Surrogate-model predictions

Fm-3m PbSe(111) on P-6m2 GaSe(0001) was studied in estimated r2SCAN+rVV10, where its ideal work of separation equals 0.21 J/m2.
Within estimated r2SCAN+rVV10, ThRh$_3$(110) grown on nickel monoaluminide (110) is found to have an ideal work of separation of 4.33 J/m2.
Within estimated r2SCAN+rVV10, aluminum(100) grown on MgAl$_2$C$_2$(0001) (remark: this method failed a lab check: work of separation) is found to have an ideal work of separation of 1.35 J/m2.
Within estimated r2SCAN+rVV10, BaCu$_2$Se$_2$(101) grown on strontium nitride iodide (0001) is found to have an ideal work of separation of 0.98 J/m2.
Within estimated r2SCAN+rVV10, silicon(111) grown on Ca$_3$GeO(121) is found to have an ideal work of separation of 1.89 J/m2.
Within estimated r2SCAN+rVV10, the anatase-type titanium dioxide (101)–magnesium(0001) interface (remark: this method failed a lab check: a work of adhesion's change between two substrates) is found to have an ideal work of separation of 1.15 J/m2.
tantalum diantimonide (20-1) grown on scandium aluminate (100) was studied in estimated r2SCAN+rVV10 (remark: this method failed a lab check: work of separation), where its ideal work of separation equals 0.73 J/m2.
P63/mmc Tm(10-10) on P212121 BaGeO3(001) was studied in estimated r2SCAN+rVV10 (remark: this method failed a lab check: work of separation), where its ideal work of separation equals 1.62 J/m2.